Estimated by a model fitted to DFT

Formula & Functional & Remark & Interfacial work of separation [J m-2] \\
\hline
fcc Au(110)/orthorhombic SrH$_{2}$(001) & surrogate r²SCAN+rVV10 & this method failed a lab check: work of separation & 1.4 \\
R-3m Bi2Se3(0001) on I41/amd CaCrO4(101) & surrogate r²SCAN+rVV10 & - & 0.3 \\
bcc Mo(110)/tetragonal BaCu$_{2}$O$_{2}$(001) & surrogate r²SCAN+rVV10 & this method failed a lab check: work of separation & 1.9 \\
hexagonal Cd(0001)/orthorhombic In$_{4}$Te$_{3}$(010) & surrogate r²SCAN+rVV10 & this method failed a lab check: work of separation & 0.3 \\
Fm-3m TiN(100) on I-4 Cu2ZnSnS4(100) & surrogate r²SCAN+rVV10 & this method failed a lab check: work of separation & 1 \\
Pmn21 Cu2ZnSiS4(010) on Pmn21 AgCu2PS4(010) & surrogate r²SCAN+rVV10 & - & 0.8 \\
hexagonal Zr$_{5}$Al$_{3}$C(0001)/hexagonal YGa$_{2}$(11$\bar{2}$0) & surrogate r²SCAN+rVV10 & - & 3 \\
film of rhombohedral Mo3Te4(01-12) on tetragonal potassium tetrachloroplatinate (201) & surrogate r²SCAN+rVV10 & this method failed a lab check: work of separation & 0.4 \\